Machine-learning estimates, not calculations

ML-predicted r²SCAN+rVV10 run on I4/mmm Y2BiO2(103) on Pbcn Rh2S3(001) (remark: this method failed a lab check: work of separation) finished: work of separation per unit area = 1.6 J/m²
ML-predicted r²SCAN+rVV10 run on rhombohedral HgIn(01-12) on top of orthorhombic PtO2(110) (remark: this method failed a lab check: work of separation) finished: work of separation per unit area = 2.48 J/m²
ML-predicted r²SCAN+rVV10 run on P-3m1 SrMg2Bi2(0001) on R3m MoS2(0001) finished: work of separation per unit area = 0.38 J/m²
ML-predicted r²SCAN+rVV10 run on ε-Cu15Si4(110) on top of skutterudite IrSb3(110) (remark: this method failed a lab check: work of separation) finished: work of separation per unit area = 2.48 J/m²
ML-predicted r²SCAN+rVV10 run on hexagonal close-packed Os(0001) on top of cubic YPd3(111) finished: work of separation per unit area = 3.94 J/m²
ML-predicted r²SCAN+rVV10 run on cubic ScAl3(111) on top of body-centered cubic Li(111) finished: work of separation per unit area = 1.48 J/m²
ML-predicted r²SCAN+rVV10 run on cubic Sr3SnO(100) on top of cubic RuAl(100) finished: work of separation per unit area = 2.86 J/m²
ML-predicted r²SCAN+rVV10 run on hexagonal Ta4AlC3(0001) on top of cubic CaSe(100) (remark: this method failed a lab check: work of separation) finished: work of separation per unit area = 1.16 J/m²
ML-predicted r²SCAN+rVV10 run on cubic TiIr3(110) on top of cubic Sc3InN(110) finished: work of separation per unit area = 4.07 J/m²
ML-predicted r²SCAN+rVV10 run on TaN(10-11) (P-62m) on top of cubic HoTl(110) finished: work of separation per unit area = 2.63 J/m²
ML-predicted r²SCAN+rVV10 run on cubic Pd13Te3(100) on top of body-centered cubic Na(100) finished: work of separation per unit area = 1.72 J/m²
ML-predicted r²SCAN+rVV10 run on cubic TiC(100) on top of trigonal CaMg2N2(0001) (remark: this method failed a lab check: work of separation) finished: work of separation per unit area = 1.4 J/m²
ML-predicted r²SCAN+rVV10 run on cubic ScPt3(111) on top of Cu3Au-type NbIr3(110) finished: work of separation per unit area = 4.35 J/m²
ML-predicted r²SCAN+rVV10 run on cubic YbHg(111) on top of cubic PrB6(111) finished: work of separation per unit area = 1.6 J/m²
ML-predicted r²SCAN+rVV10 run on D019 Ti3Al(20-21) on top of anti-ThCr2Si2-type Gd2BiO2(001) finished: work of separation per unit area = 2.93 J/m²
ML-predicted r²SCAN+rVV10 run on hexagonal Zr(0001) on top of orthorhombic NiGe(001) finished: work of separation per unit area = 4.16 J/m²